Machine-learning estimates for possibly hypothetical materials.

ML-DFT (r2SCAN) run on O3Sn2B4 (space group Immm, orthorhombic) finished: formation energy = -1.24 eV/atom
ML-DFT (PBEsol) run on CaNi4Sb2 (space group I4/mcm, tetragonal), (110) face finished: surface energy = 1.14 J/m2
ML-DFT (r2SCAN) run on Mn3Ta6O11 (space group P-3m1, trigonal), paired Mn-on-Ta and Ta-on-Mn antisites, charge: 0 finished: energy to exchange two nearby atoms = 2.34 eV
ML-DFT (r2SCAN) run on TiSi on amorphous ZrO2 (remark: a learned potential made the glass; this method failed a lab check) finished: effective work function = 3.87 eV
ML-DFT (r2SCAN) run on technetium in tungsten at 450 K finished: free energy of segregation to grain boundaries = -0.67 eV
an ML model of a learned potential run on non-crystalline Al0.18Ga0.03Te0.11Se0.68 finished: density = 4.20 g/cm³
ML-DFT (r2SCAN) run on Hf2AuIn3 (space group Cm) finished: plasma frequency = 3.28 eV
ML-DD-RSH-CAM run on Pr2MoB2O9 (space group P-1), F on O's site (remark: further charges may be stable; 4f levels left out) finished: transition level above valence band (0/-1) = 5.78 eV
ML-r2SCAN+rVV10 run on amorphous Hf68Si21Zr6Al5 oxide (remark: a learned potential made the glass) finished: Young's modulus = 128 GPa
ML-DFT (r2SCAN) run on GaTiF5 (space group C2/c), (010) surface finished: ionization potential = 6.80 eV
ML-r2SCAN with HSE06 band edges run on PdGa/c-BN(110) interface (remark: this method failed a lab check) finished: electron barrier = 2.41 eV
ML-DFT (r2SCAN) run on TlScF6 (space group R-3, rhombohedral) finished: electronic permittivity by r2SCAN = 2.48
ML-r2SCAN with HSE06 band edges run on AgCuCdSiS4 (space group I-4, tetragonal), magnesium at the copper position, at the defect's most favorable μ limit (remark: further charges may be stable) finished: formation energy with Fermi level in mid gap = 0.62 eV
ML-r2SCAN with hybrid band edges run on 4H-SiC–amorphous Al0.6Si0.4S1.7 interface (remark: a learned potential made the glass; this method failed a lab check) finished: electron barrier = 1.29 eV
an ML model of a learned potential run on amorphous Ti51Si42Sr7 oxide finished: density = 3.25 g/cm³
ML-r2SCAN+rVV10 run on Pt(001)/quartz-structured GeO2(0001) interface (remark: this method failed a lab check) finished: work of separation = 0.46 J/m²
ML-r2SCAN with HSE06 band edges run on CaCo2O4 (space group Pnma), N on O's site (remark: further charges may be stable) finished: transition level above valence band (0/-1) = 2.11 eV
an ML model of a dielectric-dependent hybrid+SOC run on LaAl0.25Sc0.75O3–BaTiO3 heterointerface grown on Ba0.5Pb0.5Hf0.25Sn0.75O3(001) (remark: this method failed a lab check) finished: hole barrier from the first layer into the second = -0.33 eV
ML-hybrid DFT (HSE06) run on Mg2Ac2O5 (space group P2_1/c, monoclinic) finished: electronic permittivity = 3.79
ML-DFT (r2SCAN) run on Pt3W13 (space group Amm2, orthorhombic), (010) face finished: surface energy = 3.13 J/m2
ML-r2SCAN+rVV10 run on non-crystalline BSiTaCaOxNy (B:Si:Ta:Ca = 35:30:21:14, O:N = 56:44) (remark: a learned potential made the glass) finished: formation energy = -2.07 eV/atom
ML-r2SCAN+U run on ScSb3(PO4)6 (space group R3) (remark: without LO-TO splitting) finished: highest zone-center phonon = 1283 cm-1
an ML model of a dielectric-dependent hybrid+SOC run on BaTiO3–PbZrO3 heterointerface grown on LaInO3(001) (remark: this method failed a lab check) finished: hole barrier from the first layer into the second = -0.44 eV
an ML model of a dielectric-dependent hybrid+SOC run on β-Al0.5In0.25Ga1.25O3–β-Al0.5Ga1.5O3 heterointerface grown on β-Al1.25In0.5Ga0.25O3(−201) (remark: this method failed a lab check) finished: hole barrier from the first layer into the second = 0.14 eV